# Output of a DFT surrogate for real and hypothetical materials (not first-principles results)

ML-r2SCAN+U run on (100)-oriented monoclinic Sb₂Ge₃O₈ surface in C2/m finished: ionisation energy = 5.44 eV
ML-RPBE run on ScS2 in Cc, (33-1) surface finished: ΔE_H (RPBE) = 0.22 eV